Properties predicted by machine learning for known or invented materials (not first-principles results)

MgHf3Zr2N6 [C2/m]
functional: ML-r2SCAN meta-GGA
ratio of absorption cross-section to particle volume for a small sphere suspended in water at wavelengths of 400 to 700 nm: 47 μm²/μm³

Ge1 Ni7 O16 [P3̄m1, no. 164]
functional: ML-r2SCAN+U
density of states effective mass for electrons: 2.7 mₑ

Ge2 Sc8 Se5 Te6 V3 [C2, no. 5], (100) slab
functional: ML-r2SCAN meta-GGA
half the trace of the surface stress tensor (tensile positive): 0.5 N/m

BaSr2Al2Ag2 [Immm]
functional: ML-r2SCAN meta-GGA
N(E_F): 0.7 per eV per atom

Li4 Np1 O5 [I4/m, no. 87]
functional: ML-HSE06 hybrid DFT
below-bandgap Fresnel reflectance: 0.10

Bi3 In1 Se6 [R3m, no. 160], 300 K
functional: ML-r2SCAN+rVV10
percent 4-phonon contribution to τ⁻¹ of heat-carrying phonons: 10

Ag1 As1 Ca1 S3 [P1, no. 1]
functional: ML-r2SCAN + SOC
spin-splitting coefficient α for conduction electrons: 0.131 eV Å

Au1 Ba1 Dy1 Se3 [Cmcm, no. 63]
functional: ML-r2SCAN meta-GGA
remark: 4f levels left out
r2SCAN E_g w/o SOC: 1.6 eV

ordered In₀.₇₅Sc₀.₂₅N [Cm, no. 8]
functional: ML-r2SCAN meta-GGA
maximum thickness-shear-mode (TSM) coupling coefficient k²: 7 %

BaHo2CuO5 [Pnma]
functional: ML-r2SCAN meta-GGA
remark: 4f levels left out
estimated E_g (direct): 1.5 eV

Co2 Sn1 Y1 [Fm3̄m, no. 225]
functional: ML-r2SCAN meta-GGA
specific isochoric heat capacity c_v at T = 298 K: 0.29 J/(g K)

In1 Li1 O6 Sr3 [P2₁, no. 4]
functional: ML-r2SCAN meta-GGA
r2SCAN E_g w/o SOC: 2.8 eV

Cu5 Mo2 O6 Pd5 Y6 [I4̄m2, no. 119]
functional: ML-r2SCAN meta-GGA
imaginary part of the interband dielectric function at 2 eV: 13

Al1 Cu1 La1 [P2/m, no. 10]
functional: ML-r2SCAN meta-GGA
imaginary part of the interband dielectric function at 1.25 eV: 30

Ca4 In1 Ir1 [C2/c, no. 15]
functional: ML-r2SCAN meta-GGA
dip reflectance: 41 %

O4 Te1 Y3 [C2/c, no. 15]
functional: ML-r2SCAN meta-GGA
real part of the relative permittivity at 633 nm: 2